Estimates, from a fitted model

# ML-estimated dielectric constant; ML-estimated characteristic Debye temperature [K]; ML-estimated formation energy [eV atom⁻¹]
LaH3(CO2)3: 7.0 350 -1.6
Y0.82VSb0.18O4: 11.4 460 -3.0
Nd0.53Lu0.47MnO3: 19.1 420 -3.0
CaW0.9Mo0.1O4: 10.7 340 -2.8
K2Bi4O7 (C2/c): 16.0 200 -1.4
Sr2Ga4PbO10: 13.1 370 -2.3
CoMn7O8: 17.4 480 -1.9
BaYbSe2Al2O2N5 (P63mc): 9.1 290 -1.4
Li4Cd3Te5: 11.4 180 -0.79
K11Be6N3O16: 6.8 330 -1.8
P0.98As0.02S: 7.2 210 -0.21
Cu2EuNbO6 (I4/m): 22.2 370 -2.2
ScTiTaO6: 39.5 580 -3.4
Zr2NbFeO8: 27.6 530 -3.1
YbZn2O5: 12.0 370 -2.0
Pd2B2O5: 6.6 400 -1.7
K2EuMoPSe8: 10.9 150 -0.9
SrNd3V2H9O15: 11.5 370 -2.3
KLi3Dy2O5: 14.4 450 -2.9
MgBiRuO5: 24.6 370 -1.7
Al0.72B0.28P (F-43m): 10.2 590 -0.61
Sc2Mo2Se2O13: 12.3 310 -2.1
SrSO3: 9.3 350 -2.4
Ba1.5Sr0.5TbNbEu0.018O6.036 (I4/m): 40.0 410 -3.4
LaSnTaO6: 24.8 410 -3.0
SrZr(GeO3)3: 9.9 430 -2.6
Zr0.6075Ti0.2025Se2: 26.1 220 -1.3
Pd2Ga2Ge4O13: 8.5 430 -1.8
HfMgTa2O8: 22.0 460 -3.3
Ba2LuPO6: 17.0 440 -3.4
Y2CaCuO5 (P4/mbm): 15.9 470 -3.1
Sr2Er2Si3W2O17: 12.3 410 -3.1